Predictions of a model fitted to DFT (not first-principles results)

1. non-crystalline Te77Ga17Sb6: ML-r²SCAN+rVV10 (remark: a learned potential made the glass) Young's modulus E 22 GPa
2. a-Hf70P18Ta12: ML-r2SCAN (remark: a learned potential made the glass; the modulus is about 15% above a fully relaxed glass's) Young's modulus E 129 GPa
3. non-crystalline La0.42Al0.31Hf0.27O1.42N0.14: ML-r²SCAN+rVV10 (remark: a learned potential made the glass) Young's modulus E 104 GPa
4. a-Co32P28Fe26Zr14: ML-r2SCAN (remark: a learned potential made the glass; the modulus is about 15% above a fully relaxed glass's) Young's modulus E 158 GPa
5. non-crystalline C68Si32 (2.023 g/cc): ML-r²SCAN+rVV10 (remark: a learned potential made the glass) Young's modulus E 143 GPa
6. a-W72Y28: ML-r2SCAN (remark: a learned potential made the glass; the modulus is about 15% above a fully relaxed glass's) Young's modulus E 104 GPa
7. amorphous Al69Y21Ge10 oxide: ML-r²SCAN+rVV10 (remark: a learned potential made the glass) Young's modulus E 132 GPa
8. non-crystalline Si0.55Ta0.4Ca0.05O1.48N0.44: ML-r²SCAN+rVV10 (remark: a learned potential made the glass) Young's modulus E 97 GPa